Formula & Space group & Theory & Remark & Highest-frequency Γ mode without LO–TO splitting [cm-1] \\
\hline
Ta5NaRb4O15 & Pmm2, No. 25 & ML-r2SCANh & without LO-TO splitting & 894 \\
V9Ta6Ca3O23 & Pm, No. 6 & ML-r2SCAN+U & without LO-TO splitting & 731 \\
Sn4Ni4FeTaSc2 & C2/c, No. 15 & ML-r2SCAN meta-GGA & without LO-TO splitting & 259 \\
BaNi2P2O8 & R3c, No. 161 & ML-r2SCAN+U & without LO-TO splitting & 1145 \\
SrYBi & I4/mmm & ML-r2SCAN+rVV10 & without LO-TO splitting & 154 \\
Hg3Na2S4 & Pbca, No. 61 & ML-r2SCAN meta-GGA & without LO-TO splitting & 352 \\
Pd7Fe7Cr7CS30 & Cmme, No. 67 & ML-r2SCAN meta-GGA & without LO-TO splitting & 574 \\
LaTlO2 & R-3m, No. 166 & ML-r2SCANh & without LO-TO splitting & 429 \\
Hg3As2O8 & R-3m, No. 166 & ML-r2SCAN meta-GGA & without LO-TO splitting & 847 \\
BaSr3Ga8Si4As16 & P212121 & ML-HSEsol & without LO-TO splitting & 412 \\
Sn2SiO4 & P21/c, No. 14 & ML-r2SCAN+rVV10 & without LO-TO splitting & 976 \\
CdK9As2P3S16 & R-3m, No. 166 & ML-r2SCAN+rVV10 & without LO-TO splitting & 570 \\
La3BSe6 & Cmc21, No. 36 & ML-r2SCAN meta-GGA & without LO-TO splitting & 502 \\
Ba3BO3As & P63/mmc, No. 194 & ML-r2SCAN meta-GGA & without LO-TO splitting & 1203 \\
Pb11CuUCa3S17 & Cmmm, No. 65 & ML-r2SCAN+rVV10 & without LO-TO splitting & 291 \\
IrNiTaO6 & P42nm, No. 102 & ML-r2SCAN+U & without LO-TO splitting & 825 \\